orthorhombic Zn<sub>2</sub>RhTi (Pmmn, orthorhombic) was studied in ML-r2SCAN, where its energy width ΔE of the hyperbolic window equals 0.000 eV.

Within ML-r2SCAN, monoclinic Mg<sub>2</sub>PtY<sub>3</sub> (P2<sub>1</sub>/m, monoclinic) is found to have an energy width ΔE of the hyperbolic window of 0.000 eV.

Within ML-r2SCAN, rhombohedral Sn<sub>5</sub>As<sub>5</sub>Zn<sub>2</sub> (R-3m, rhombohedral) is found to have an energy width ΔE of the hyperbolic window of 0.000 eV.

CrAuAl2 (P4mm) was studied in ML-r2SCAN, where its energy width ΔE of the hyperbolic window equals 0.000 eV.

Within ML-r2SCAN, monoclinic Sc<sub>4</sub>Mg<sub>3</sub>Ca<sub>5</sub>Ge<sub>6</sub> (P2/c, monoclinic) is found to have an energy width ΔE of the hyperbolic window of 0.000 eV.

Within ML-r2SCAN, tetragonal In<sub>4</sub>Pd<sub>3</sub>NiLa<sub>2</sub> (P-4m2, tetragonal) is found to have an energy width ΔE of the hyperbolic window of 0.000 eV.

Within ML-r2SCAN, rhombohedral RhNi<sub>2</sub>Pd (R3m, rhombohedral) is found to have an energy width ΔE of the hyperbolic window of 0.000 eV.

orthorhombic SiIr<sub>5</sub> (Cmmm, orthorhombic) was studied in ML-r2SCAN, where its energy width ΔE of the hyperbolic window equals 0.000 eV.

Within ML-r2SCAN, orthorhombic Co<sub>2</sub>BaB<sub>2</sub> (Fddd, orthorhombic) is found to have an energy width ΔE of the hyperbolic window of 0.000 eV.

Within ML-r2SCAN, orthorhombic Sn<sub>2</sub>Zn<sub>5</sub>Sr (Immm, orthorhombic) is found to have an energy width ΔE of the hyperbolic window of 0.000 eV.

monoclinic Zn<sub>11</sub>PdLa (C2/m, monoclinic) was studied in ML-r2SCAN, where its energy width ΔE of the hyperbolic window equals 0.000 eV.

Within ML-r2SCAN, Sn2ScLa4 (I41/a) is found to have an energy width ΔE of the hyperbolic window of 0.000 eV.